Task: estimate the ML-r²SCAN result for MnZnAsF (space group P4/nmm).
Answer: electronic contribution to the dielectric constant 9.2

Task: estimate the ML-r²SCAN+rVV10 with HSE06 band edges result for the lead telluride (100) (Fm3̄m)/silicon nitride (101̄0) (P6₃/m) interface.
Answer: valence band lineup (film measured from the substrate) 1.55 eV